* SrSnGe3O9 (space group P-6c2), at 300 K: ML-r2SCAN upper cut-off frequency enclosing 90% of the integrated spectral thermal conductivity κ(ω) 194 cm⁻¹